rhombohedral Bi (0001) on cubic CdF2 (110), fit 2 by ML-r2SCAN+rVV10 with HSE06 band edges (remark: this method failed a lab check) -> electron barrier 0.93 eV
I4/mmm In(001) on P63/mmc AgAlO2(10-10) by ML-r2SCAN+rVV10 with HSE06 band edges (remark: this method failed a lab check) -> electron barrier 0.62 eV
cubic YSe (100) on orthorhombic SnWO4 (010) by ML-r2SCAN+rVV10 with HSE06 band edges (remark: this method failed a lab check) -> electron barrier -0.05 eV
P6/mmm YCo5(10-10) on Fd-3m Si(100) by ML-r2SCAN+rVV10 with HSE06 band edges (remark: this method failed a lab check) -> electron barrier 0.53 eV
Fm-3m PtIn2(111) on P-3m1 BaMg2Bi2(0001) by ML-r2SCAN+rVV10 with HSE06 band edges (remark: this method failed a lab check) -> electron barrier 0.58 eV
Cmcm BaPd(010) on R-3c FeF3(11-20), fit 2 by ML-r2SCAN+rVV10 with HSE06 band edges (remark: this method failed a lab check) -> electron barrier 0.70 eV
cubic ThTe (110) on monoclinic B4C (010) by ML-r2SCAN+rVV10 with HSE06 band edges (remark: this method failed a lab check) -> electron barrier 2.03 eV
hexagonal Ti (0001) on cubic Ca3SnO (100) by ML-r2SCAN+rVV10 with HSE06 band edges (remark: this method failed a lab check) -> electron barrier 0.58 eV
hexagonal VP (10-10) on cubic BaTe (100) by ML-r2SCAN+rVV10 with HSE06 band edges (remark: this method failed a lab check) -> electron barrier 1.07 eV
tetragonal ZrH2 (101) on hexagonal Mg3BN3 (10-10) by ML-r2SCAN+rVV10 with HSE06 band edges (remark: this method failed a lab check) -> electron barrier 0.57 eV
cubic Nb3Pt (100) on orthorhombic AlGaN2 (100) [wurtzite (11-20)] by ML-r2SCAN+rVV10 with HSE06 band edges (remark: this method failed a lab check) -> electron barrier 1.81 eV
cubic Ta (110) on orthorhombic PtO2 (110) by ML-r2SCAN+rVV10 with HSE06 band edges (remark: this method failed a lab check) -> electron barrier 0.86 eV
cubic LaRh2 (111) on ZrO2 (100) (P42/mnm), fit 3 by ML-r2SCAN+rVV10 with HSE06 band edges (remark: this method failed a lab check) -> electron barrier 0.88 eV
cubic Fe (100) on cubic ErAuSn (110) by ML-r2SCAN+rVV10 with HSE06 band edges (remark: this method failed a lab check; 4f levels left out) -> electron barrier 0.20 eV
cubic TiRu (110) on SiO2 (001) (P43212) by ML-r2SCAN+rVV10 with HSE06 band edges (remark: this method failed a lab check) -> electron barrier 3.06 eV
tetragonal V8N (100) on orthorhombic ZrO2 (100) by ML-r2SCAN+rVV10 with HSE06 band edges (remark: this method failed a lab check) -> electron barrier 1.15 eV
TaN (11-20) (P-62m) on monoclinic Lu2Si2O7 (110) by ML-r2SCAN+rVV10 with HSE06 band edges (remark: this method failed a lab check) -> electron barrier 3.40 eV
orthorhombic Cu3Al (100) on hexagonal MnTe (0001) by ML-r2SCAN+rVV10 with HSE06 band edges (remark: this method failed a lab check) -> electron barrier 0.87 eV
P-3m1 SiTe2(0001) on P63mc ZnO(11-20) by ML-r2SCAN+rVV10 with HSE06 band edges (remark: this method failed a lab check) -> electron barrier 0.98 eV
P4/mmm FePt(001) on Pnma Ca3SiO(100) by ML-r2SCAN+rVV10 with HSE06 band edges (remark: this method failed a lab check) -> electron barrier 0.74 eV
cubic TiN (100) on orthorhombic RuGa2 (010) by ML-r2SCAN+rVV10 with HSE06 band edges (remark: this method failed a lab check) -> electron barrier 0.75 eV
tetragonal TaO2 (110) on trigonal PbSb2O6 (10-12) by ML-r2SCAN+rVV10 with HSE06 band edges (remark: this method failed a lab check) -> electron barrier 0.39 eV
cubic LaRh2 (100) on cubic PbPo (111) by ML-r2SCAN+rVV10 with HSE06 band edges (remark: this method failed a lab check) -> electron barrier -0.26 eV
Pm-3m VRh3(110) on C2221 BaNb2O6(001) by ML-r2SCAN+rVV10 with HSE06 band edges (remark: this method failed a lab check) -> electron barrier 0.62 eV
hexagonal Hf5Si3 (10-10) on orthorhombic BaTiO3 (010) by ML-r2SCAN+rVV10 with HSE06 band edges (remark: this method failed a lab check) -> electron barrier 0.14 eV
Pm-3m SrHg(111) on Fd-3m ZnAl2S4(110), fit 2 by ML-r2SCAN+rVV10 with HSE06 band edges (remark: this method failed a lab check) -> electron barrier 0.58 eV
cubic Pd3Sn (110) on rhombohedral RbYS2 (10-14) by ML-r2SCAN+rVV10 with HSE06 band edges (remark: this method failed a lab check) -> electron barrier 1.17 eV
trigonal TiTe2 (0001) on tetragonal Ba2ZnN2 (110) by ML-r2SCAN+rVV10 with HSE06 band edges (remark: this method failed a lab check) -> electron barrier 0.67 eV
orthorhombic Nb2B3 (010) on monoclinic Gd3BiO3 (100) by ML-r2SCAN+rVV10 with HSE06 band edges (remark: this method failed a lab check; 4f levels left out) -> electron barrier 0.79 eV
Pnma ZrGe(001) on R-3m RbTbSe2(10-14) by ML-r2SCAN+rVV10 with HSE06 band edges (remark: this method failed a lab check; 4f levels left out) -> electron barrier 0.73 eV
hexagonal C (0001) on orthorhombic Y3GaO6 (110) by ML-r2SCAN+rVV10 with HSE06 band edges (remark: this method failed a lab check) -> electron barrier 3.82 eV
hexagonal Ta2GaC (0001) on tetragonal AgYTe2 (001) by ML-r2SCAN+rVV10 with HSE06 band edges (remark: this method failed a lab check) -> electron barrier 0.35 eV